Output of a DFT surrogate for known or invented materials (not simulated directly).

We ran ML-r2SCAN+rVV10 on Ag3TeS3Br in R3m and found that its mh* (ab plane) is 0.90 m₀.